Learned estimates of DFT results for known or invented materials

ML-r2SCAN with HSE06 band edges predicts that Cl on Se's site in PtSnSe [Pca21] (in the growth that favours it most) (remark: further charges may be stable) has a formation energy with Fermi level in mid gap of 0.41 eV.
ML-r2SCAN with HSE06's shift predicts that amorphous Hf35Al28La21Zr16 oxide (remark: a learned potential made the glass; this method failed a lab check) has a predicted Tauc gap of 5.51 eV.
ML-r2SCAN with hybrid band edges gives the Ba0.8Sc0.2O1.1/GaN insulator-semiconductor interface (remark: a learned potential made the glass; this method failed a lab check) an electron barrier of 1.04 eV.
ML-HSE06 with spin–orbit coupling predicts that the junction between Al0.0625Ga0.9375As0.375P0.625 and Al0.875Ga0.125As0.8125Sb0.1875, coherently strained to (110)-oriented GaAs (remark: this method failed a lab check) has a hole barrier from the first layer into the second of -0.13 eV.
ML-r2SCAN meta-GGA gives Ta2Fe3B4 [No. 14] a bulk modulus of 265 GPa.
ML-r2SCAN+rVV10 gives LiTl2GaF6 [Fm-3m] a predicted band gap of 4.66 eV.
ML-r2SCAN with HSE06's shift gives a-Sn18.3Ge7.9W5.4O68.5 (remark: a learned potential made the glass; this method failed a lab check) a predicted Tauc gap of 3.42 eV.
ML-r2SCAN+rVV10 gives Rb2Li2US4 [No. 12] an electron effective mass of 8.4 electron masses.
ML-r2SCAN meta-GGA gives amorphous SiO2/HfO2 with an oxide layer of 50% Nb and 50% In (remark: a learned potential made the glass; this method failed a lab check; the HfO2 is largely crystalline) a threshold shift of -0.137 V.
ML-r2SCAN meta-GGA predicts that the interface between Zr5Ge3 and InAs(100) has an interface energy of -0.12 J/m².
ML-r2SCAN+rVV10 predicts that the cubic Pd13Te3(111)/monoclinic V2O5(001) interface (remark: this method failed a lab check) has a work of separation of 1.01 J/m².
ML-r2SCAN+rVV10 with HSE06 band edges predicts that ML HfSe2 on a Ta2Se electrode (remark: this method failed a lab check) has an electron barrier of 0.18 eV.
ML-r2SCAN+rVV10 with HSE06 band edges predicts that monolayer ZrS3 on W(110) (remark: this method failed a lab check) has an electron barrier of -0.04 eV.
ML-r2SCAN meta-GGA predicts that the (010) surface of Sc9Cu2BRh3C4 [Cm] has an adsorption energy of OH by r2SCAN of -2.47 eV.
ML-r2SCAN, quasi-harmonic to first order gives Y6Be23Ga [No. 225] a mean linear thermal expansion at 300 K by r2SCAN of 10.7 10⁻⁶/K.
an ML model of the study of a defect (r2SCAN+rVV10, against HSE06's band edges) predicts that the Li interstitial in Sb8Se3S9 [No. 2] (remark: further charges may be stable) has a defect's formation energy in mid-gap, under the growth that favours it of 0.36 eV.
ML-r2SCAN meta-GGA predicts that Sc5Sn3 on AlAs(001) has an interface energy of -0.20 J/m².
ML-r2SCAN meta-GGA predicts that BaIrMo3B3F [No. 129] has a formation energy of -0.82 eV per atom.
ML-HSE06 hybrid DFT predicts that substitutional Si on the Mn site in Mn2Sn3O8 [No. 186] (remark: further charges may be stable) has a transition level above valence band (0/-1) of 2.64 eV.
ML-r2SCAN+rVV10 gives a-Ti17.2La15.4Al4O63.4 (remark: a learned potential made the glass) a formation energy of -3.55 eV/atom.
ML-r2SCAN+rVV10 predicts that the Dy4SiSe3 (101) surface [No. 139] has a work function of 2.65 eV.
ML-r2SCAN meta-GGA predicts that a-Ta25.4Al3.3B1.2O70.1 (remark: a learned potential made the glass) has a static dielectric constant of 16.2.
ML-r2SCAN+rVV10 predicts that a-Al25.1Y8.2Zr6.1Si3.9O30.7N26.1 (remark: a learned potential made the glass) has a density of 3.96 g/cm³.
ML-r2SCAN+rVV10 predicts that C2/m MnPS3(001) on P63/m Si3N4(10-10) (remark: this method failed a lab check) has a work of separation of 0.46 J/m².
ML-r2SCAN meta-GGA predicts that Hf5NiCo4 [No. 123] has a predicted band gap of 0.00 eV.
ML-r2SCAN meta-GGA predicts that Na2SnSi3P6 [C2] (temperature: 300) has a mean lattice thermal conductivity with one isotope of each element at 300 K by the Boltzmann equation in r2SCAN of 1.27 W/(m K).
ML-r2SCAN+U and HSE06 gives PbRa2SnO6 [No. 146] an electronic permittivity of 4.69.
ML-r2SCAN+rVV10 gives Ba3MgBi2S3 [No. 166] a predicted band gap of 0.00 eV.
ML-r2SCAN meta-GGA predicts that Zr in Al at 400 K has a free energy of segregation to grain boundaries of -0.47 eV.
ML-r2SCAN+rVV10 gives the (110) surface of SrAuO2F [Pmn21] an ionization energy of 5.27 eV.
an ML model of a dielectric-dependent hybrid with spin–orbit coupling gives the junction between La0.5Bi0.5Al0.25Sc0.75O3 and LaScxY1−xO3 (x = 0.5), coherently strained to (001)-oriented BaZr0.5Ti0.5O3 (remark: this method failed a lab check) an electron barrier from the first layer into the second of 2.10 eV.
ML-r2SCAN with HSE06 band edges predicts that LaRu2 on AlN(000-1) (remark: this method failed a lab check) has an electron barrier of 2.92 eV.